{"compound": "Al₉Rh₂Sr₃", "space_group": "Immm", "method": "ML-DFT-r2SCAN", "Drude plasma energy ħΩ_p [eV]": 3.23}
{"compound": "CaSi₃As₃", "space_group": "P2/m", "method": "ML-DFT-r2SCAN", "ε_elec from r2SCAN": 9.8}
{"compound": "Sr2HfSnO6", "space_group": "Fm-3m", "method": "ML-DFT-r2SCAN", "ΔHf [eV per atom]": -3.05}
{"compound": "amorphous SiO2/HfO2 with an oxide layer of 50% Ta and 50% Y", "method": "ML-DFT-r2SCAN", "remark": "a learned potential made the glass; this method failed a lab check; the HfO2 is largely crystalline", "ΔVth [V]": -0.194}
{"compound": "PdIr₃La₆", "space_group": "P2₁/m", "method": "ML-DFT-r2SCAN", "electrical resistivity at 300 K [μΩ cm]": 124}
{"compound": "monolayer SnSe2 on Al(100)", "method": "ML-r2SCAN+rVV10", "unrelaxed work of adhesion [J m⁻²]": 5.86}
{"compound": "Zr₂Se", "space_group": "Pnnm", "method": "ML-DFT-r2SCAN", "estimated energy gap [eV]": 0.00}
{"compound": "zirconia with a Ti₃Ta metal gate", "method": "ML-DFT-r2SCAN", "remark": "a learned potential made the glass; this method failed a lab check", "EWF [eV]": 3.78}
{"compound": "Au₃Pd₁₂Ti", "space_group": "P4/mmm", "method": "ML-DFT-r2SCAN", "Drude plasma energy ħΩ_p [eV]": 4.08}
{"compound": "Mn₈Au₄U", "space_group": "I4/mmm", "system": "neutral gold vacancy (V_{Au}), gold chemical potential at its upper limit", "method": "ML-DFT-r2SCAN", "defect formation energy [eV]": 1.76}
{"compound": "V₂MgLiNa₂O₄F₇", "space_group": "Cm", "method": "ML-DFT-r2SCAN", "mh [mₑ]": 8.3}
{"compound": "amorphous silicon calcium titanium oxide (Ca/(Si+Ca+Ti) = 0.35, Ti/(Si+Ca+Ti) = 0.05)", "method": "ML-r2SCAN with HSE06's shift", "remark": "a learned potential made the glass; this method failed a lab check", "estimated Tauc gap energy ET [eV]": 4.77}
{"compound": "Co₂Ge₃Te₃", "space_group": "R3̄", "system": "substitutional rhodium on the tellurium site (Rh_{Te}), at the chemical potential limit most favorable to the defect", "method": "ML-r2SCAN with HSE06 band edges", "remark": "further charges may be stable", "formation energy with the Fermi level at midgap [eV]": 2.22}
{"compound": "CoRbGe", "space_group": "P4/nmm", "method": "ML-r2SCAN+rVV10", "ΔHf [eV per atom]": -0.01}
{"compound": "NiNbTa (1 1 0) surface", "space_group": "Fddd", "method": "ML-DFT-r2SCAN", "workfunction [eV]": 4.05}
{"compound": "calcium manganite (010)/4H silicon carbide (112̄0) heterojunction", "method": "ML-r2SCAN+rVV10 with HSE06 band edges", "valence band offset ΔEv (positive if lower in SiC) [eV]": -1.15}